Estimated by a model fitted to DFT

tetragonal Fe2B(001) on a tetragonal HfO2(001) substrate
functional: estimated r2SCAN+rVV10
remark: this method failed a lab check: work of separation
ideal work of separation (W_sep): 1.9 J/m²

Fm-3m Ir2P(111) on I4/mcm KN3(100)
functional: estimated r2SCAN+rVV10
remark: this method failed a lab check: work of separation
ideal work of separation (W_sep): 0.9 J/m²

Fe(110) on IrO2(110) (rutile structure)
functional: estimated r2SCAN+rVV10
remark: this method has passed no lab check, and failed one on pairs that react
separation work: 3.7 J/m²

hexagonal Yb3Si5(10-11) on a tetragonal AgGaSe2(101) substrate
functional: estimated r2SCAN+rVV10
remark: this method failed a lab check: work of separation
ideal work of separation (W_sep): 1.5 J/m²

cubic LaSe(100) on a tetragonal SrTiN2(001) substrate
functional: estimated r2SCAN+rVV10
remark: this method failed a lab check: work of separation
ideal work of separation (W_sep): 0.6 J/m²

orthorhombic LaOS(201) on a SiC(110) (F-43m) substrate
functional: estimated r2SCAN+rVV10
ideal work of separation (W_sep): 1.7 J/m²

hexagonal TaB2(0001) on a monoclinic ScNbO4(010) substrate
functional: estimated r2SCAN+rVV10
remark: this method failed a lab check: work of separation
ideal work of separation (W_sep): 2 J/m²

monoclinic HfO2(10-1) on a tetragonal BaO2(110) substrate
functional: estimated r2SCAN+rVV10
ideal work of separation (W_sep): 1.2 J/m²

monoclinic Ir4Si5(001) on a hexagonal VB2(10-12) substrate
functional: estimated r2SCAN+rVV10
ideal work of separation (W_sep): 4.1 J/m²

Sb(0001) deposited on PdSi(011)
functional: estimated r2SCAN+rVV10
remark: this method has passed no lab check, and failed one on pairs that react
separation work: 0.9 J/m²

tetragonal TiAlN2(110) [rock salt (100)] on a cubic GeTe(100) substrate
functional: estimated r2SCAN+rVV10
remark: this method failed a lab check: work of separation
ideal work of separation (W_sep): 1.3 J/m²

α-Nd2S3(101) on a trigonal CaCd2As2(10-11) substrate
functional: estimated r2SCAN+rVV10
ideal work of separation (W_sep): 0.6 J/m²

orthorhombic antiperovskite Sr3SiO(010) on an orthorhombic LiC(011) substrate
functional: estimated r2SCAN+rVV10
ideal work of separation (W_sep): 0.8 J/m²

orthorhombic InPO4(010) on an orthorhombic InGaN2(010) [wurtzite (10-10)] substrate
functional: estimated r2SCAN+rVV10
ideal work of separation (W_sep): 2.6 J/m²

orthorhombic ScGe(010) on a tetragonal AgInS2(110) substrate
functional: estimated r2SCAN+rVV10
remark: this method failed a lab check: work of separation
ideal work of separation (W_sep): 1.5 J/m²

D0a TaNi3(001) on a tetragonal Ba2OTe(001) substrate
functional: estimated r2SCAN+rVV10
remark: this method failed a lab check: work of separation
ideal work of separation (W_sep): 1.2 J/m²